formula  space group  case  method  surface energy σ [J/m2]
Ta10Nb5Ga6Ge3  I4/mcm  (2 1 1) slab  ML-r2SCAN meta-GGA  2.4
Rb4PtO4  C2/m  (2 0 -1) slab  ML-r2SCAN meta-GGA  0.3